Surrogate-model predictions

At the ML-predicted r2SCAN+rVV10 level, a film of NiMnSb(110) (F-43m) on SiC(100) (F-43m) (remark: this method failed a lab check: work of separation) shows a work per unit area to separate the interface into two free surfaces of 3.3 J/m2. According to ML-predicted r2SCAN+rVV10, a film of HfN(100) (Fm-3m) on Na2PtO2(010) (Immm) (remark: this method failed a lab check: work of separation) has a work per unit area to separate the interface into two free surfaces of 1.9 J/m2. At the ML-predicted r2SCAN+rVV10 level, a film of SnSb2Te4(0001) (R-3m) on Cu2ZnGeS4(001) (I-42m) shows a work per unit area to separate the interface into two free surfaces of 0.4 J/m2. According to ML-predicted r2SCAN+rVV10, a film of Hf5Al3N(10-10) (P6_3/mcm) on CoGe2(201) (Cmce) has a work per unit area to separate the interface into two free surfaces of 3.1 J/m2. At the ML-predicted r2SCAN+rVV10 level, a film of HoRh(100) (Pm-3m) on ZrO2(100) (Pca2_1) (remark: this method failed a lab check: work of separation) shows a work per unit area to separate the interface into two free surfaces of 2 J/m2. According to ML-predicted r2SCAN+rVV10, a film of CaAg(001) (Cmcm) on Na(100) (Im-3m) has a work per unit area to separate the interface into two free surfaces of 0.8 J/m2. According to ML-predicted r2SCAN+rVV10, a film of Mo3Ge(110) (Pm-3n) on Sc5Si3(10-10) (P6_3/mcm) has a work per unit area to separate the interface into two free surfaces of 4.2 J/m2. At the ML-predicted r2SCAN+rVV10 level, a film of ZrN(100) (Fm-3m) on Ca3PN(100) (Pm-3m) (remark: this method failed a lab check: work of separation) shows a work per unit area to separate the interface into two free surfaces of 1.7 J/m2. At the ML-predicted r2SCAN+rVV10 level, Pm-3m PrHg(100) on Cmcm InPO4(011) (remark: this method failed a lab check: work of separation) shows a work per unit area to separate the interface into two free surfaces of 2.9 J/m2. At the ML-predicted r2SCAN+rVV10 level, a film of NaCl(110) (Fm-3m) on KLaTe2(10-14) (R-3m) shows a work per unit area to separate the interface into two free surfaces of 0.3 J/m2. At the ML-predicted r2SCAN+rVV10 level, a film of W(110) (Im-3m) on Pt3Si(10-1) (C2/m) shows a work per unit area to separate the interface into two free surfaces of 4.5 J/m2. At the ML-predicted r2SCAN+rVV10 level, a film of WSi2(101) (I4/mmm) on ErMg(110) (Pm-3m) shows a work per unit area to separate the interface into two free surfaces of 3.2 J/m2.